{"compound": "a-Al-Zr-Si-O-N (cation ratio Al:Zr:Si = 45:29:26, N/(N+O) = 0.35)", "method": "ML-r2SCAN+rVV10", "remark": "a learned potential made the glass", "density [g/cm^3]": 3.9}
{"compound": "Fe–Hf–Ta metallic glass (45 at.% Fe, 29 at.% Hf and 26 at.% Ta)", "method": "ML-r²SCAN", "remark": "a learned potential made the glass", "density [g/cm^3]": 13.0}
{"compound": "a-Hf-La-O-N (cation ratio Hf:La = 61:39, N/(N+O) = 0.47)", "method": "ML-r2SCAN+rVV10", "remark": "a learned potential made the glass", "density [g/cm^3]": 8.3}
{"compound": "a-ZrLuOx (Zr:Lu = 81:19)", "method": "ML-r2SCAN+rVV10", "remark": "a learned potential made the glass", "density [g/cm^3]": 6.2}
{"compound": "amorphous Ta49Nb37Ge14 oxide", "method": "ML-r2SCAN+rVV10", "remark": "a learned potential made the glass", "density [g/cm^3]": 5.7}
{"compound": "a-TiTaLuOx (Ti:Ta:Lu = 72:23:5)", "method": "ML-r2SCAN+rVV10", "remark": "a learned potential made the glass", "density [g/cm^3]": 5.3}
{"compound": "a-Bi–Te (11 at.% Bi and 89 at.% Te)", "method": "ML-r2SCAN+rVV10", "remark": "a learned potential made the glass", "density [g/cm^3]": 5.9}
{"compound": "amorphous La78Sn22 oxynitride with 25% N", "method": "ML-r2SCAN+rVV10", "remark": "a learned potential made the glass", "density [g/cm^3]": 6.2}